ML-r2SCAN+rVV10 gives the zirconium trisulfide monolayer/platinum(110) interface an unrelaxed work of separation W$_{sep}$ of 2.3 J/m^2.